| formula | symmetry | system | method | remark | result |
|---|---|---|---|---|---|
| CuAu(101) on BN(110) (zinc blende structure) | - | - | ML-r2SCAN+rVV10 with HSE06 band edges | - | n-type barrier height 2.66 eV |
| bismuth vanadium tetraoxide | I41/amd | Cl-on-O substitution | ML-r2SCAN with HSE06 band edges | further charges may be stable | (1+/0) defect level above the top of the valence band 2.59 eV |